Estimates for ideal, clean interfaces

Q: What does surrogate r²SCAN+rVV10 give for Pm-3m YAg(111) on Pnma ThSe2(001) (remark: this method failed a lab check: work of separation)?
A: The work of separation is 1.64 J/m².